Surrogate-model predictions

Compound & Space group & System & Method & Result \\
\hline
m-hafnium(IV) oxide & - & La–Se defect pair (La_Hf–Se_O) & ML-estimated HSE & binding energy (positive if they attract) (between neutral defects) 1.62 eV \\
germanium-I & - & Cl–Na defect pair (Clᵢ–Naᵢ) & ML-HSE & binding energy (positive if they attract) (between neutral defects) 0.43 eV \\
beta-carborundum & - & Zn–Fe defect pair (Zn_C–Feᵢ) & surrogate HSE & binding energy (positive if they attract) (Zn_C(+1) + Fe_i(+2) → Zn_C–Fe_i(+3)) 1.42 eV \\
α-Al2O3 & R-3c & Ca on Al's site next to W on Al's site & ML-HSE & binding energy (positive if they attract) (between neutral defects) 4.81 eV \\